Machine-learning estimates, not calculations

Task: estimate the ML-estimated r²SCAN+rVV10 result for rutile RuO<sub>2</sub> (110) on a rhombohedral Ni<sub>3</sub>C (10-14) substrate.
Answer: work of separation 2.61 J/m²

Task: estimate the ML-estimated r²SCAN+rVV10 result for P63/mmc Nd(0001) on Cmcm ZrSi2(010).
Answer: work of separation 3.29 J/m²

Task: estimate the ML-estimated r²SCAN+rVV10 result for trigonal AlPO<sub>4</sub> (0001) on a hexagonal BeO (11-20) substrate.
Answer: work of separation 0.92 J/m²

Task: estimate the ML-estimated r²SCAN+rVV10 result for rhombohedral CuAlO<sub>2</sub> (01-12) on a tetragonal BaWO<sub>4</sub> (001) substrate.
Answer: work of separation 0.87 J/m²

Q: What does ML-estimated r²SCAN+rVV10 give for delafossite PtCoO<sub>2</sub> (01-12) on a monoclinic Sc<sub>2</sub>Si<sub>2</sub>O<sub>7</sub> (110) substrate (remark: this method failed a lab check: work of separation)?
A: The work of separation is 0.91 J/m².

Task: estimate the ML-estimated r²SCAN+rVV10 result for cubic Si (100) on a cubic C (100) substrate.
Answer: work of separation 4.54 J/m²

Q: What does ML-estimated r²SCAN+rVV10 give for α2-Ti<sub>3</sub>Al (10-10) on a hexagonal C (0001) substrate?
A: The work of separation is 1.44 J/m².

Task: estimate the ML-estimated r²SCAN+rVV10 result for Fm-3m TbAs(100) on P41212 Ti5Si4(001).
Answer: work of separation 1.91 J/m²

Task: estimate the ML-estimated r²SCAN+rVV10 result for hexagonal LaGa<sub>2</sub> (10-12) on a monoclinic CuAl (11-2) substrate.
Answer: work of separation 2.26 J/m²

Q: What does ML-estimated r²SCAN+rVV10 give for fcc Rh (111) on a wurtzite CuI (10-10) substrate (remark: this method failed a lab check: work of separation)?
A: The work of separation is 1.81 J/m².

Q: What does ML-estimated r²SCAN+rVV10 give for monoclinic Gd<sub>3</sub>BiO<sub>3</sub> (100) on an orthorhombic PdS<sub>2</sub> (001) substrate?
A: The work of separation is 1.15 J/m².

Task: estimate the ML-estimated r²SCAN+rVV10 result for P63/mmc Co(0001) on P42/mnm RuO2(101).
Answer: work of separation 3.02 J/m²

Task: estimate the ML-estimated r²SCAN+rVV10 result for orthorhombic CuTe (001) on a cubic HfRu (100) substrate.
Answer: work of separation 2.27 J/m²

Task: estimate the ML-estimated r²SCAN+rVV10 result for hexagonal Hf<sub>5</sub>Ge<sub>3</sub> (10-10) on a cubic LaSn<sub>3</sub> (110) substrate.
Answer: work of separation 2.55 J/m²

Q: What does ML-estimated r²SCAN+rVV10 give for β-KBiS<sub>2</sub> (10-14) on a cubic Ag<sub>3</sub>PO<sub>4</sub> (100) substrate?
A: The work of separation is 0.84 J/m².

Q: What does ML-estimated r²SCAN+rVV10 give for P-3m1 Ge2As2Te5(0001) on P63mc CdS(0001)B?
A: The work of separation is 0.42 J/m².

Task: estimate the ML-estimated r²SCAN+rVV10 result for orthorhombic Bi<sub>2</sub>SiO<sub>5</sub> (100) on a tetragonal ZnGa<sub>2</sub>Se<sub>4</sub> (100) substrate.
Answer: work of separation 0.78 J/m²

Task: estimate the ML-estimated r²SCAN+rVV10 result for I4/mcm Ta2Si(101) on Ibam Ba2ZnAs2(110) (remark: this method failed a lab check: work of separation).
Answer: work of separation 1.36 J/m²

Q: What does ML-estimated r²SCAN+rVV10 give for bcc Ta (100) on a rhombohedral MgPSe<sub>3</sub> (0001) substrate (remark: this method failed a lab check: work of separation)?
A: The work of separation is 3.6 J/m².

Task: estimate the ML-estimated r²SCAN+rVV10 result for tetragonal TiAl (101) on a cubic antiperovskite Ca<sub>3</sub>PN (110) substrate (remark: this method failed a lab check: work of separation).
Answer: work of separation 1.3 J/m²

Task: estimate the ML-estimated r²SCAN+rVV10 result for half-Heusler TmNiSb (110) on a cubic InAs (110) substrate.
Answer: work of separation 1.85 J/m²

Task: estimate the ML-estimated r²SCAN+rVV10 result for P63/mcm Zr5Ge3(10-10) on P63/mmc Nb2GaC(0001).
Answer: work of separation 4.31 J/m²

Q: What does ML-estimated r²SCAN+rVV10 give for cubic Mo<sub>3</sub>Ga (100) on a bcc Nb (100) substrate?
A: The work of separation is 4.71 J/m².

Task: estimate the ML-estimated r²SCAN+rVV10 result for P63mc BeO(10-10) on Pnma Sr2Si(001).
Answer: work of separation 0.91 J/m²

Q: What does ML-estimated r²SCAN+rVV10 give for Pm-3m MgPd(111) on Pm-3n V3Si(111)?
A: The work of separation is 3.57 J/m².

Task: estimate the ML-estimated r²SCAN+rVV10 result for rhombohedral B<sub>13</sub>C<sub>2</sub> (0001) on a trigonal Er<sub>2</sub>O<sub>2</sub>Se (0001) substrate (remark: this method failed a lab check: work of separation).
Answer: work of separation 2.21 J/m²

Task: estimate the ML-estimated r²SCAN+rVV10 result for tetragonal RuIn<sub>3</sub> (001) on a skutterudite IrAs<sub>3</sub> (110) substrate.
Answer: work of separation 2.04 J/m²

Task: estimate the ML-estimated r²SCAN+rVV10 result for P63/mmc Zr2InN(0001) on P-3m1 SrMg2Sb2(0001) (remark: this method failed a lab check: work of separation).
Answer: work of separation 1.68 J/m²

Task: estimate the ML-estimated r²SCAN+rVV10 result for Cu<sub>3</sub>Au (111) on BaO (110) (remark: this method failed a lab check: a work of adhesion's change between two substrates).
Answer: work of separation 1.13 J/m²

Q: What does ML-estimated r²SCAN+rVV10 give for C2/m Ni3Sn4(100) on P4/mmm CuAu(110)?
A: The work of separation is 2.52 J/m².

Q: What does ML-estimated r²SCAN+rVV10 give for D03 LaMg<sub>3</sub> (111) on a triclinic Ca<sub>2</sub>V<sub>2</sub>O<sub>7</sub> (100) substrate (remark: this method failed a lab check: work of separation)?
A: The work of separation is 1.73 J/m².

Task: estimate the ML-estimated r²SCAN+rVV10 result for rhombohedral NaYS<sub>2</sub> (0001) on an orthorhombic Bi<sub>2</sub>O<sub>2</sub>S (021) substrate.
Answer: work of separation 0.82 J/m²